Estimated by a model fitted to DFT

Within estimated r²SCAN+rVV10, Cs₂TeBr₆(111)/BaO(100) is found to have an ideal work of separation (W_sep) of 0.3 J/m². Fd-3m ZrW2(110) on Im-3m Ta(110) was studied in estimated r²SCAN+rVV10, where its ideal work of separation (W_sep) equals 4.9 J/m².